Learned estimates of DFT results for materials that may not exist (not first-principles results).

an ML model of a dielectric-dependent hybrid+SOC gives the BaHf0.75Ti0.25O3/LaSc0.25Lu0.75O3 heterojunction, (001) orientation, at the in-plane lattice constant of SrTiO3 (remark: this method failed a lab check) a conduction-band edge of the second layer above that of the first layer of 2.63 eV. an ML model of a dielectric-dependent hybrid+SOC predicts that the β-Al0.75In0.5Ga0.75O3/β-AlGaO3 heterojunction, (−201) orientation, at the in-plane lattice constant of β-Al0.25Ga1.75O3 (remark: this method failed a lab check) has a conduction-band edge of the second layer above that of the first layer of 0.69 eV.